AsF3 shows an ML-estimated dielectric constant of around 7.2.

La5DyClO11 (P21/c)'s ML-estimated average atomic volume is 16.52 Å³/atom.

Typical ML-estimated band gap E_g of Ca2NiTeO6: 3.66 electron volts

By comparison, the ML-estimated electron effective mass of Rb2Pd3Se7 is 0.57 m0.

The room-temperature ML-estimated formation enthalpy of Gd3TaO7 comes to -3.65 eV/atom.

CrNi2P12 features an ML-estimated thermal conductivity κ of 3.30 W/(m K).

Ag6As4S9 has an ML-estimated formation enthalpy that is -0.16 eV atom⁻¹.

ML-estimated elastic constant C11 (VMoBr): 160 GPa

Under ambient conditions, LaPH2O5 has an ML-estimated band gap of 6.96 eV.

Take the ML-estimated band-gap energy of Rb0.15K0.85BiP2S6 to be 2.29 eV.

The ML-estimated band gap exhibited by Cu0.6Zn1.4Se3O8 is 3.61 electron-volts.

The ML-estimated lattice thermal conductivity characteristic of NaFeP is 10 W/(m K).